Estimated by a model fitted to DFT

We ran surrogate HSE06 on the As_Si-Fe_i pair in diamond cubic Si (remark: shallow levels aren't counted) and found that its energy of the +1/0 transition above the valence band top is 1.05 eV.
We ran ML-predicted HSE06 on Ba on Hf's site next to interstitial K in polar orthorhombic HfO2 (remark: shallow levels aren't counted) and found that its ε(-1/-3) referenced to the valence band edge is 5.84 eV.
We ran ML-predicted HSE06 on K at a site normally held by C paired with an interstitial Cu atom at nearest-neighbour distance in zinc-blende SiC (remark: shallow levels aren't counted) and found that its ε(+2/+1) referenced to the valence band edge is 0.72 eV.
We ran ML-predicted HSE06 on the Cl_N-Sn_Al pair in wurtzite AlN (remark: shallow levels aren't counted) and found that its energy of the +1/0 transition above the valence band top is 5.03 eV.
When magnesium on the boron site paired with a vacancy on the nitrogen site in h-BN is calculated with estimated HSE06 (remark: shallow levels aren't counted), the position of the 0/-1 level above the VBM is 4.35 eV.
We ran surrogate HSE06 on a nearest-neighbor pair of a Cr_i interstitial and substitutional beryllium on the zirconium sublattice in monoclinic ZrO2 in P21/c (remark: shallow levels aren't counted) and found that its +3/+1 ionization level above the VBM is 0.72 eV.
When a nearest-neighbor pair of Si substituting for O and substitutional Be on the Ga sublattice in β-Ga2O3 is calculated with ML-estimated HSE06 (remark: shallow levels aren't counted), the thermodynamic +5/+3 level above the valence band is 1.57 eV.
When Y at an Al site paired with a H interstitial in alpha-Al2O3 is calculated with ML-HSE06 (remark: shallow levels aren't counted), the ε(+1/-1) above the valence band maximum is 5.42 eV.
We ran estimated HSE06 on C on La's site next to interstitial O in hexagonal La2O3 (remark: shallow levels aren't counted) and found that its transition level for +3/+2 relative to the VBM is 0.73 eV.
When In on O's site next to Y on In's site in bixbyite In2O3 is calculated with estimated HSE06 (remark: shallow levels aren't counted), the ε(0/-1) above the valence band maximum is 2.39 eV.